# Estimates from a network trained on simulations for real and hypothetical materials

Calculations on amorphous silicon calcium boron oxynitride (Si<sub>0.48</sub>Ca<sub>0.4</sub>B<sub>0.12</sub>O<sub>0.646</sub>N<sub>0.596</sub>) with ML-r2SCAN with HSE06's shift (remark: a learned potential made the glass; this method failed a lab check) yield an estimated Tauc gap of 4.85 eV. With ML-r2SCAN with HSE06's shift, we obtain for amorphous Ga22Ti78 (remark: a learned potential made the glass; this method failed a lab check) an estimated Tauc gap of 2.81 eV. With ML-r2SCAN with HSE06's shift, we obtain for amorphous Nb<sub>0.6</sub>Ti<sub>0.4</sub>O<sub>2.3</sub> (remark: a learned potential made the glass; this method failed a lab check) an estimated Tauc gap of 4.09 eV. Calculations on amorphous Sn53In35Co12 oxide with ML-r2SCAN with HSE06's shift (remark: a learned potential made the glass; this method failed a lab check) yield an estimated Tauc gap of 2.25 eV. With ML-r2SCAN with HSE06's shift, we obtain for amorphous B<sub>0.42</sub>Mg<sub>0.35</sub>Si<sub>0.23</sub>O<sub>1.44</sub> (remark: a learned potential made the glass; this method failed a lab check) an estimated Tauc gap of 6.64 eV. With ML-r2SCAN with HSE06's shift, we obtain for amorphous Hf<sub>0.59</sub>Y<sub>0.33</sub>Al<sub>0.08</sub>O<sub>1.79</sub> (remark: a learned potential made the glass; this method failed a lab check) an estimated Tauc gap of 5.53 eV. Calculations on amorphous boron zirconium aluminum oxynitride (B<sub>0.46</sub>Zr<sub>0.3</sub>Al<sub>0.24</sub>O<sub>0.949</sub>N<sub>0.467</sub>) with ML-r2SCAN with HSE06's shift (remark: a learned potential made the glass; this method failed a lab check) yield an estimated Tauc gap of 3.96 eV. Calculations on amorphous Si<sub>0.54</sub>Ta<sub>0.46</sub>O<sub>2.23</sub> with ML-r2SCAN with HSE06's shift (remark: a learned potential made the glass; this method failed a lab check) yield an estimated Tauc gap of 5.13 eV. Calculations on amorphous Sb<sub>0.39</sub>Te<sub>0.26</sub>Ge<sub>0.18</sub>Se<sub>0.17</sub> with ML-r2SCAN with HSE06's shift (remark: a learned potential made the glass; this method failed a lab check) yield an estimated Tauc gap of 0.47 eV. Calculations on amorphous hafnium aluminum oxynitride (Hf<sub>0.93</sub>Al<sub>0.07</sub>O<sub>1.13</sub>N<sub>0.557</sub>) with ML-r2SCAN with HSE06's shift (remark: a learned potential made the glass; this method failed a lab check) yield an estimated Tauc gap of 3.61 eV. With ML-r2SCAN with HSE06's shift, we obtain for glassy 47.1Ta$_2$O$_5$–22.1ZrO$_2$–16.2SiO$_2$–14.7TiO$_2$ (mol%) (remark: a learned potential made the glass; this method failed a lab check) an estimated Tauc gap of 4.59 eV. Calculations on amorphous Hf<sub>0.55</sub>Ta<sub>0.28</sub>Ge<sub>0.17</sub>O<sub>2.14</sub> with ML-r2SCAN with HSE06's shift (remark: a learned potential made the glass; this method failed a lab check) yield an estimated Tauc gap of 5.00 eV.